## ScNi₂Ga deposited on GaP(110)
ML-r2SCAN with HSE06 band edges results
remark: this method failed a lab check
Schottky barrier height for holes: 1.21 eV

## ScSe deposited on ZnO(0001)
ML-r2SCAN with HSE06 band edges results
remark: this method failed a lab check
Schottky barrier height for holes: 2.98 eV

## La2Ni3 on Si(111), with segregated Sn
ML-r2SCAN with HSE06 band edges results
remark: this method failed a lab check
Schottky barrier height for holes: 0.69 eV

## Sc₃CoC₄ deposited on O-terminated diamond(110)
ML-r2SCAN with HSE06 band edges results
remark: this method failed a lab check
Schottky barrier height for holes: 1.85 eV

## VRh₃ deposited on AlGaN₂(0001̄)
ML-r2SCAN with HSE06 band edges results
remark: this method failed a lab check
Schottky barrier height for holes: 2.24 eV

## ScH₂ deposited on InP(001)
ML-r2SCAN with HSE06 band edges results
remark: this method failed a lab check
Schottky barrier height for holes: 1.22 eV

## Pd₂As deposited on AlAs(110)
ML-r2SCAN with HSE06 band edges results
remark: this method failed a lab check
Schottky barrier height for holes: 0.99 eV

## PtIn₂ deposited on Si(110), with Zr segregated at the interface
ML-r2SCAN with HSE06 band edges results
remark: this method failed a lab check
Schottky barrier height for holes: 0.52 eV

## YCu₂ deposited on GaP(001)
ML-r2SCAN with HSE06 band edges results
remark: this method failed a lab check
Schottky barrier height for holes: 1.40 eV

## RuGa deposited on BeTe(001)
ML-r2SCAN with HSE06 band edges results
remark: this method failed a lab check
Schottky barrier height for holes: 0.38 eV

## FeGe on Si(111)
ML-r2SCAN with HSE06 band edges results
remark: this method failed a lab check
Schottky barrier height for holes: 0.65 eV

## PdAs₂ deposited on Ge(001)
ML-r2SCAN with HSE06 band edges results
remark: this method failed a lab check
Schottky barrier height for holes: 0.01 eV

## YPt3 on AlN(000-1)
ML-r2SCAN with HSE06 band edges results
remark: this method failed a lab check
Schottky barrier height for holes: 2.96 eV

## Ti₃Ir deposited on ZnO(0001)
ML-r2SCAN with HSE06 band edges results
remark: this method failed a lab check
Schottky barrier height for holes: 3.06 eV

## VAu2 on GaN(0001)
ML-r2SCAN with HSE06 band edges results
remark: this method failed a lab check
Schottky barrier height for holes: 2.34 eV

## Zr₆FeAl₂ deposited on AlGaAs₂(001)
ML-r2SCAN with HSE06 band edges results
remark: this method failed a lab check
Schottky barrier height for holes: 1.01 eV